Approximate values: calculated results with some random noise added.

For a substitutional Sb impurity (Ge or Si site) at the Si0.75Ge0.25-on-Si(110) interface (impurity sheet density 1.19×10¹⁴ cm⁻²) (remark: the alloy is an ordered stand-in), the ΔE for impurity transfer (bulk Si → bulk Si0.75Ge0.25) at the approximate DFT (r2SCAN) level of theory is about -0.2 eV.
Approximate PBE0 | a substitutional Hf impurity at the Zr site adjacent to interstitial H (Hf_Zr–H_i) in monoclinic ZrO2 | binding energy E_b for (Hf_Zr-H_i)′ formed from Hf_Zr^× + H_i′ (energy cost of separating the pair) | -0.23 eV
We report the approximate DFT (r2SCAN) energy to transfer the dopant from the Si0.25Ge0.75 interior to the interface for O as an interstitial at the interface of Ge on Si0.25Ge0.75(001) (1.59×10¹⁴ per cm²) (remark: the alloy is an ordered stand-in) as 0.01 eV.
Q: What is the approximate DFT (r2SCAN) ΔG_seg (bulk → GB) for Pb dissolved in Co (hcp) at 850 K? A: about -0.73 eV.
Approximate HSE06 + SOC | MgS0.0625Se0.9375/InP on InP(110) (remark: this method failed a lab check: barrier for electrons) | conduction band offset of the second layer with respect to the first layer | about -0.95 eV
Within approximate dielectric-dependent hybrid + SOC, the conduction band offset of the second layer with respect to the first layer for the Ca0.5Pb0.5TiO3/LaAl0.25Sc0.75O3 heterojunction, coherently strained to (001)-oriented Ca0.5Pb0.5TiO3 (remark: this method failed a lab check: barrier for electrons) comes to 2.5 eV.
The entry for the a-Al2O3–crystalline Mo3NbN4 interface, with 4.5 interfacial O atoms per nm² (remark: a learned potential made the glass) records the approximate DFT (r2SCAN) unrelaxed work of separation as about 2.68 J m⁻².
Q: What is the approximate hybrid DFT (HSE06) binding energy E_b for neutral defects (energy cost of separating the pair) for a substitutional N impurity at the O site adjacent to an O vacancy (NO–VO) in anatase (TiO2) (remark: N_O–v_O(+1) is lower with its parts further apart; a level of N_O–v_O may be missing)? A: about 2.10 eV.
Estimated upper-bound migration barrier for 2D percolation within the (0 0 1) plane for diffusion of the Al_Ga-V_Ga complex in β-Ga2O3 (q = -3) (remark: r2SCAN's barrier changed by -0.31 eV from the smaller supercell to the larger, so it may not be converged in the cell's size) (approximate DFT (r2SCAN)): about 2.45 eV.
Within the approximate hybrid DFT (HSE06) approximation, the binding energy E_b for n-type limit, E_F = E_c (energy cost of separating the pair) for a substitutional B impurity at the Ge site adjacent to a substitutional Sn impurity at the Ge site (BGe–SnGe) in zinc-blende SiGe (F-43m, ordered alloy phase) (remark: B_Ge–Sn_Ge(-1) can rearrange into a lower defect; Sn_Ge(0) can rearrange into a lower defect) takes the value -0.3 eV.
For a substitutional N impurity at the O site adjacent to interstitial H (N_O–H_i) in rhombohedral AlLaO3 (R-3c) (remark: the host may rearrange around N_O–H_i(+2)), approximate DFT (r2SCAN) gives the metastable ε(3+/2+) − E_v as -0.03 eV.
What does approximate PBE0 give for the binding energy E_b for (Ge_Si-O_i)^• formed from Ge_Si^× + O_i^• (energy cost of separating the pair) of a substitutional Ge impurity at the Si site adjacent to interstitial O (Ge_Si–O_i) in α-quartz SiO2 (P3221)? -0.1 eV.
If you need the binding energy E_b for (F_O-H_i)^× formed from F_O^• + H_i′ (energy cost of separating the pair) for a substitutional F impurity at the O site adjacent to interstitial H (F_O–H_i) in sinoite (Si2N2O) (remark: the host may rearrange around F_O–H_i(0)), approximate hybrid DFT (HSE06) gives 2.93 eV.
Note on interstitial Ru diffusion in α-quartz GeO2 (q = +2, unpaired electrons: 2) (remark: If the spin changes on the way, to 4 unpaired electrons, the barrier in r2SCAN could be as low as 0.44 eV; If the spin changes on the way, to 4 unpaired electrons, the barrier in HSE06 could be as low as 0.42 eV): E_m (3D, upper bound) with approximate DFT (r2SCAN) is 1.3 eV.
This section concerns Se for Si in plane 2 (site 2, with 4 Si as neighbours) at a contact of amorphous Ti0.33Si0.67 on Si, sample 1, whose ΔSBH for electrons in approximate r²SCAN (VASP, relaxed) is 0.0 eV.
Going by approximate hybrid DFT (HSE06), the energy of segregation from the germanium interior to the interface for the Ge/Si0.25Ge0.75(001) heterojunction with an interfacial Ge or Si atom replaced by Tl (impurity sheet density 1.59×10¹⁴ cm⁻²) (remark: the alloy is an ordered stand-in) should be about 0.04 eV.
